Estimates, from a fitted model

For each compound: ML-estimated band gap [electron volts]; ML-estimated thermal conductivity κ [W/m·K]; ML-estimated heat of formation [eV per atom]
Ag1 Al1 Se6 Si2 = 2.71, 0.72, -0.65
Sr2YNb0.04Ta0.96O6 = 4.49, 2.8, -3.49
Zn3V4H20C4N2O12 = 3.16, 1.5, -1.03
Bi2Sn0.99Ge0.01Se4 (R-3m) = 0.38, 0.74, -0.38
RbYbS1.2Te0.8 = 2.13, 1.3, -1.77
CoHg3Se2Cl4 = 2.20, 0.51, -0.68
As2 Be1 Ge1 = 1.44, 37, -0.21
NaCuKS3 = 1.61, 1.0, -0.85
Ge3 Mn6 Rb1 Sc1 Se14 = 1.54, 1.1, -0.80
P4 Pt1 = 0.44, 25, -0.55
cubic Cd0.85Ba0.15Se (F-43m, #216) = 1.88, 1.4, -0.92
Lu0.39Pr0.61VO4 = 3.39, 5.6, -3.13
CaVSi0.95Ge0.05O5 = 1.90, 3.3, -3.03
Ca1 Cd1 Ge1 Se4 = 2.32, 0.8, -0.97
Hg1 O4 Sb1 Sr1 = 2.81, 1.7, -1.87
La2 Nd2 O13 Sn2 W1 = 3.60, 1.9, -3.01
AlCuTe1.51O0.49 = 1.56, 1.8, -0.80
La1 O12 Tb6 = 4.73, 2.6, -3.72
Ag3SBr0.3I0.7 = 1.01, 0.22, -0.20
Si0.95P0.05 = 1.08, 30, -0.06
tetragonal AgGa0.9In0.1S2 (I-42d, #122) = 2.59, 1.0, -0.62
Mg0.95Zn0.05CO3 = 6.74, 6.3, -2.29
MoSe0.13S1.87 = 1.81, 41, -0.97
Ce2S2.4Se0.6 = 1.69, 1.5, -2.41
Br1.9CoF0.1 (P-3m1) = 3.71, 2.1, -0.78
Cr4 F1 La3 O16 = 2.77, 2.0, -2.58
BaLi2SiTe4 = 1.84, 1.2, -1.04
P2 Rb1 Sb1 Se6 = 2.12, 0.69, -0.45
Ag3 K2 Pr1 Te4 = 1.38, 0.53, -0.90
Li0.5Zn0.5C1.3Ga0.7N3 = 4.24, 3.4, -0.33
Cl11 Cs1 Cu1 Er2 Na2 = 3.03, 0.9, -2.15
LaSiI5O16 = 4.41, 1.1, -1.09